Surrogate-model predictions for known or invented materials (not first-principles results).

| formula | symmetry | theory | phonon-limited resistivity at 300 K [μΩ cm] |
|---|---|---|---|
| C4 Hf8 In1 | C2/m | ML-r²SCAN | 56 |
| Ba1 Ir4 Si4 | I4/m | ML-r²SCAN | 48 |